Machine-learning estimates, not calculations

monoclinic HfO2, P on the Hf sublattice as a nearest neighbour of the B-on-Hf substitution; ML-estimated HSE06 (remark: shallow levels aren't counted); +1/0 thermodynamic level (from VBM): 0.89 eV
diamond cubic Si, first-neighbour pair formed by a single W atom replacing Si and an interstitial Cl atom; surrogate HSE06 (remark: shallow levels aren't counted); thermodynamic +2/+1 level above the valence band: 0.03 eV
monoclinic ZrO2, single Hf atom replacing Zr and interstitial K side by side; ML-estimated HSE06 (remark: shallow levels aren't counted); thermodynamic charge transition level (+1/-1) from the valence band: 5.09 eV
α-quartz SiO2, nearest-neighbor pair of an extra, interstitial O atom and substitutional Cu on the Si sublattice; ML-estimated HSE06 (remark: shallow levels aren't counted); transition level above valence band (-3/-5): 5.99 eV
wurtzite AlN, one C atom in place of a host N atom immediately neighbouring one O atom in an interstitial position; ML-predicted HSE06 (remark: shallow levels aren't counted); (+2/+1) level measured from the valence band maximum: 1.28 eV
wurtzite GaN (P63mc), C on N's site next to interstitial N; estimated HSE06 (remark: shallow levels aren't counted); E(+4/+3) − E_VBM: 0.33 eV
rutile (TiO2), F_O-Re_Ti complex; ML-HSE06 (remark: shallow levels aren't counted); transition level for +2/+1 relative to the VBM: 2.84 eV
zinc-blende GaAs (F-43m), 1NN complex of one Ti atom in place of a host Ga atom with an interstitial Cl atom; ML-HSE06 (remark: shallow levels aren't counted); +2/+1 level relative to the VBM: 0.26 eV
beta-SiC, interstitial C beside a Ge_Si substitution; surrogate HSE06 (remark: shallow levels aren't counted); energy of the +2/+1 transition above the valence band top: 1.01 eV
α-Al2O3, Na substituting for Al directly beside Cd substituting for Al; estimated HSE06 (remark: shallow levels aren't counted); location of ε(+2/+1) above the valence band edge: 0.29 eV
Hf0.5Zr0.5O2 in hafnia's polar orthorhombic form, with Hf and Zr in alternate (001) planes, Al_Hf-Ge_Hf complex; ML-estimated HSE06 (remark: shallow levels aren't counted); ε(0/-1) − E_V: 1.08 eV
β-Ga2O3, complex of a sulfur atom occupying an oxygen site and a Ta_Ga substitution; ML-predicted HSE06 (remark: shallow levels aren't counted); ε(+4/+2) above the valence band maximum: 1.1 eV
bixbyite In2O3, O atom occupying an In site paired with a Li_i interstitial; estimated HSE06 (remark: shallow levels aren't counted); thermodynamic +2/+1 level above the valence band: 1.65 eV